# ML estimates (not simulated directly)

formula	symmetry	functional	Δn(589 nm)
La₃O₈Rb₃Sn	R-3m	ML-r²SCAN shifted to the HSE06 gap	0.093
Cl₆K₂TlY	P2₁/c	ML-r²SCAN+rVV10 shifted to the HSE06 gap	0.0124
C₆H₁₄Si₃N₂O₆	P2₁2₁2	ML-r²SCAN+rVV10 shifted to the HSE06 gap	0.0186
Cl₂CsNa	P4/nmm	ML-r²SCAN+rVV10 shifted to the HSE06 gap	0.0061
Al₃Ba₃O₁₃ScSn₂	P4/mmm	ML-r²SCAN shifted to the HSE06 gap	0.0125
Ag5InI6	C2/m	ML-r²SCAN+rVV10 shifted to the HSE06 gap	0.0154
O₅VW	Cm	ML-r²SCAN+U shifted to the HSE06 gap	0.47
BiInO₆SrTi	R3	ML-r²SCAN+U shifted to the HSE06 gap	0.070
GdGeO₆YZn	C2/c	ML-r²SCAN shifted to the HSE06 gap	0.038
BaF₇MgPd	Pmn2₁	ML-r²SCAN shifted to the HSE06 gap	0.103
Ge₄Na₂NiO₁₀	P-1	ML-r²SCAN+U shifted to the HSE06 gap	0.037
K₃La₂S₆U	C2/m	ML-r²SCAN+rVV10 shifted to the HSE06 gap	0.47
F₆Sn₂Zn	P-1	ML-r²SCAN+rVV10 shifted to the HSE06 gap	0.092
HfMnO₈P₂	C2/m	ML-r²SCAN shifted to the HSE06 gap	0.054
HfNbCrO6	P42nm	ML-r²SCAN+U shifted to the HSE06 gap	0.122
CdN4H8Cl2	C2/m	ML-r²SCAN+rVV10 shifted to the HSE06 gap	0.087
SmY3(BO3)4	R32	ML-r²SCAN+U shifted to the HSE06 gap	0.055
AgBiCsRb	P2₁/m	ML-r²SCAN shifted to the HSE06 gap with spin–orbit coupling	1.35
K5Tl5Ga2O8	P1	ML-r²SCAN shifted to the HSE06 gap	0.138
CaCl₄Fr₂	P-1	ML-r²SCAN+rVV10 shifted to the HSE06 gap	0.0107
CrKO₅P₂Se₂	C2	ML-r²SCAN shifted to the HSE06 gap	0.198
F₄LuNa	P2₁/c	ML-r²SCAN shifted to the HSE06 gap	0.0148
C₁₀H₁₉NO₆	P1	ML-r²SCAN+rVV10 shifted to the HSE06 gap	0.052
CaF₂O₂Ti	P2₁/c	ML-r²SCAN shifted to the HSE06 gap	0.196
Cs3RbZn4Ag4Te8	P-1	ML-r²SCAN+rVV10 shifted to the HSE06 gap	0.170
F₆OSV₂	P-1	ML-r²SCAN+rVV10 shifted to the HSE06 gap	0.75
Tl2LaCeSe4	P2/m	ML-r²SCAN+rVV10 shifted to the HSE06 gap	0.038
Ce₂K₃S₆Y	C2/m	ML-r²SCAN+rVV10 shifted to the HSE06 gap	0.112
Be₂Cl₈CsLa	R-3	ML-r²SCAN+rVV10 shifted to the HSE06 gap	0.0076
Ba₃O₂₄P₆Zr₄	P2₁	ML-r²SCAN+U shifted to the HSE06 gap	0.025
BiClO₂Ra	Cmcm	ML-r²SCAN shifted to the HSE06 gap	0.093
As₂CdCeO₈	P-1	ML-r²SCAN shifted to the HSE06 gap	0.105